Estimates, from a fitted model

compound | ML-estimated volume per atom [Å³ per atom]
Ga2PClO4 is 15.61
KLiP2H2S7 is 21.5
silver zinc fluoride (AgZnF6) is 12.73
Cr3BAs is 11.47
BaMgAu intermetallic is 29.0
P2_1/m Sr2Y(BO3)2Cl is 14.53
lanthanum zinc platinum germanide (La2Zn2.99Pt0.01Ge6) is 20.3
TlHAs2O7 is 12.93
Ta5GaSn3 intermetallic is 18.60
C2/m ZnBiO(PO4) is 12.80
Rb5InSn8 intermetallic is 38.4
CdIn2SiH4O8 is 10.20
CsW2 is 28.8
cesium samarium fluoride (CsSm3F10) (Fm-3m) is 15.81
Li4Mn3P4O15 is 10.81
HgKClO4 is 17.25